Surrogate-model predictions

| Compound | Theory | Remark | Ideal work of separation [J m-2] |
|---|---|---|---|
| film of CsCl (110) on K<sub>2</sub>PdCl<sub>4</sub> (001) | ML-predicted r²SCAN+rVV10 | - | 0.3 |
| film of Cu<sub>3</sub>Sn (100) on CdAs<sub>2</sub> (110) | ML-predicted r²SCAN+rVV10 | this method failed a lab check: work of separation | 1.15 |
| film of rock-salt NbN (100) on VN (100) | ML-predicted r²SCAN+rVV10 | - | 1.97 |
| film of SmRh (100) on KBr (100) | ML-predicted r²SCAN+rVV10 | this method failed a lab check: work of separation | 0.53 |
| film of RbN<sub>3</sub> (112) on CrN (100) | ML-predicted r²SCAN+rVV10 | - | 0.76 |
| film of Sc<sub>5</sub>Si<sub>3</sub> (0001) on AlB<sub>2</sub> (0001) | ML-predicted r²SCAN+rVV10 | - | 3.33 |
| Sr (001) coating on 4H-structured SiC (10−10) | ML-predicted r²SCAN+rVV10 | this method failed its lab check | 2.22 |
| film of MoC (10-10) on Pa (110) | ML-predicted r²SCAN+rVV10 | - | 5.32 |